Calculated results with some random noise added

At the approximate HSE06 level, C occupying one Al site and substitutional Ge on the Al site side by side in α-Al2O3 (remark: C_Al–Ge_Al(-4) can rearrange into a lower defect; C_Al–Ge_Al(-4) has rearranged away from the named sites; the host may rearrange around C_Al–Ge_Al(-4); C_Al–Ge_Al(-4) may not be converged; the host may rearrange around C_Al(-3)) shows an association energy for C_Al(-3) + Ge_Al(-1) → C_Al–Ge_Al(-4) of 1.23 eV. At the approximate HSE06 level, a missing O atom beside As at a Si site in α-quartz SiO2 (remark: at or just beyond a band edge in HSE06) shows a transition level below conduction band (-1/-2) of -0.36 eV. At the approximate HSE06 level, C occupying one Si site as a nearest neighbour of substitutional Sb on the Si site in silicon shows a charge-neutral pair binding energy of 0.25 eV. According to approximate HSE06, a nearest-neighbor pair of S on the O site and Al at a Hf site in monoclinic HfO2 (remark: a level of Al_Hf–S_O may be missing) has a stabilization energy of the pair in Al_Hf(-1) + S_O(+4) → Al_Hf–S_O(+3) of 4.22 eV.